ML-DFT (r2SCAN) predicts that B6 Mg4 O13 (Pmm2, No. 25) has a band center of the strongest IR absorption of 930 cm^-1.
ML-DFT (r2SCAN) predicts that Al2Ga4O9 (C2/m) has a band center of the strongest IR absorption of 530 cm^-1.
ML-r2SCAN+rVV10 and r2SCAN gives the cesium potassium manganese chloride CsKMnCl4 (P21/m, No. 11) a band center of the strongest IR absorption of 288 cm^-1.
ML-r2SCAN+U and HSE06 predicts that the magnesium fluoride Mg2F7 (C2/c, No. 15) has a band center of the strongest IR absorption of 444 cm^-1.
ML-DFT (r2SCAN) predicts that Sr4AcLaGa2O10 (Cm) has a band center of the strongest IR absorption of 358 cm^-1.
ML-r2SCAN+rVV10 and r2SCAN predicts that Ba1 C2 O4 (P-1, No. 2) has a band center of the strongest IR absorption of 1551 cm^-1.
ML-DFT (r2SCAN) predicts that Cu1 O2 Se1 Sr1 Y1 (Cmcm, No. 63) has a band center of the strongest IR absorption of 352 cm^-1.
ML-r2SCAN+rVV10 and r2SCAN gives the rubidium gadolinium yttrium sulfide Rb2GdYS4 (P-3m1, No. 164) a band center of the strongest IR absorption of 184 cm^-1.
ML-r2SCAN+rVV10 and r2SCAN predicts that the cadmium indium aluminum selenide CdInAlSe4 (I-4, No. 82) has a band center of the strongest IR absorption of 351 cm^-1.
ML-r2SCAN+rVV10 and HSE06 gives C11H13N5O6 (P-1, No. 2) a band center of the strongest IR absorption of 2596 cm^-1.
ML-DFT (r2SCAN) gives B1 Cd2 F7 N2 Pb3 (P21/c, No. 14) a band center of the strongest IR absorption of 1117 cm^-1.
ML-r2SCAN+U and HSE06 gives B7 Cr3 F1 O13 (P-1, No. 2) a band center of the strongest IR absorption of 1054 cm^-1.